Q: What does ML-r2SCAN+rVV10 give for Ba$_3$LaAuS$_6$ (R$\bar{3}$c)?
A: The predicted minimum vertical gap between the valence and conduction bands is 1.6 eV.

Q: What does ML-r2SCAN+rVV10 give for Cs6ZnCl8 (P31)?
A: The predicted minimum vertical gap between the valence and conduction bands is 4.7 eV.